However they are worded, all statements below give machine-learned estimates of the named method's results, not calculations or measurements. Some random noise has been added.

At the ML-estimated HSE06 level, the defect binding energy (pair and separate parts all uncharged, positive means bound) for an interstitial Zr atom and a single Sb atom replacing C on neighbouring sites in 4H-SiC is 0.2 eV.
For reference, the ML-estimated HSE06 complex binding energy (sum of the two neutral formation energies minus that of the neutral pair) for Li substituting for Sr adjacent to the Cu_Ti substitutional defect in SrTiO3 is -0.1 eV.
Based on ML-estimated HSE06, the defect-pair binding energy (all species neutral, positive for attraction) for a pair of adjacent defects in BeO comprising Sc substituting for Be and a vacancy on the Be sublattice is estimated at about 6.92 eV.
We report the ML-estimated HSE06 complex binding energy (sum of the two neutral formation energies minus that of the neutral pair) for Si at a site normally held by O in the first coordination shell of interstitial Fe in wurtzite ZnO as about 2.6 eV.
For a single B interstitial paired with one Zn atom in an interstitial position at nearest-neighbour distance in Cu2O (Pn-3m), we find the ML-estimated HSE06 pair binding strength (energy by which the neutral pair lies below its separate neutral constituents) to be 1.7 eV.
Our ML-estimated HSE06 estimate of the pair binding energy for the nearest-neighbour configuration of vanadium on the Hf sublattice and a vacancy on the Hf sublattice in polar orthorhombic HfO2 (remark: all defects neutral) is 4.9 eV.
With exchange and correlation described by ML-estimated HSE06, the binding energy for the first-neighbour pair formed by the Pd_Mo substitutional defect and Re occupying one Mo site in monolayer MoS2 (remark: all defects neutral) is 1.1 eV.
For W at a site normally held by Al adjacent to the Sc_i defect in rhombohedral LaAlO3, we find the ML-estimated HSE06 neutral complex binding energy to be about 0.8 eV.
Using ML-estimated HSE06, we find that the binding energy (neutral pair relative to its separate neutral parts, positive if bound) for fluorite CaF2 containing a single Li interstitial and Cl at a site normally held by F as nearest neighbours is -0.11 eV.
For the Zn_Y substitutional defect paired with a vacancy left by a missing Y atom at nearest-neighbour distance in Y2O3 (Ia-3), we find the ML-estimated HSE06 neutral complex binding energy to be about -0.7 eV.
Entry for Ba at a site normally held by Ga directly beside Mg occupying one In site in crystalline InGaZnO4, with Ga and Zn ordered in rows: ML-estimated HSE06 neutral-state binding energy = 0.4 eV.
When zinc-blende AlAs with a single Ag atom replacing Al sitting right next to one Ba atom in place of a host Al atom (remark: all defects neutral) is treated with ML-estimated HSE06, the pairwise binding energy is 0.7 eV.
If you need the association energy (energy released on pairing, with all species neutral) for a pair of adjacent defects in bulk 2H-WSe2 comprising the Li_W substitutional defect and an interstitial Na atom, ML-estimated HSE06 gives about 1.4 eV.
The ML-estimated HSE06 pair binding strength (energy by which the neutral pair lies below its separate neutral constituents) for a complex of the Cr-on-Sr substitution and the Al-on-Sr substitution at nearest-neighbour separation in SrTiO3 (I4/mcm) is -0.1 eV.
We report the ML-estimated HSE06 neutral binding energy (referenced to the two isolated neutral defects, positive if pairing is favoured) for the first-neighbour pair formed by a vacant O site and As on the Ga sublattice in crystalline InGaZnO4, with Ga and Zn ordered in rows as about 1.4 eV.
For a defect pair in 4H-SiC with interstitial Fe next to Se at a site normally held by C, ML-estimated HSE06 gives the neutral-pair binding energy (positive when the pair is more stable than its separate neutral parts) as about 0.57 eV.
